HfSi2/Cd2SeTe (001) interface
functional: ML-r2SCAN meta-GGA
interface energy: -0.1 J/m²

AlLiMgN2 (Pna2_1, No. 33)
functional: ML-HSE06 hybrid DFT
estimated band gap: 4.7 eV